ML estimates for possibly hypothetical materials.

crystal	space group	theory	energy width ΔE of the hyperbolic window [eV]
Ca3Pd4As8	Pbam, No. 55	ML-r2SCAN+rVV10	0.000
ScNbFeAl3	R3m, No. 160	ML-r2SCAN	0.000
ordered Al0.5In0.5SbAu	C2, No. 5	ML-r2SCAN+rVV10	0.000
Tm3GaAg3Au9	P21/c	ML-r2SCAN	0.000
CaLa3CoOs2Au	Amm2, No. 38	ML-r2SCAN	0.000
SrMg2Zn	Cmcm, No. 63	ML-r2SCAN	0.000
NiPd2Al6	P-62m, No. 189	ML-r2SCAN	0.000
SrLa2ScZn2Sn	P4/mmm, No. 123	ML-r2SCAN	0.000
Y3Pd7Al4	C2/m, No. 12	ML-r2SCAN	0.000
Cr2Ni9Cu	P4/mmm	ML-r2SCAN	0.000
MgNiFeGa	Pmmm	ML-r2SCAN	0.000
Y6ZnSe2S3	C2/m, No. 12	ML-r2SCAN	0.000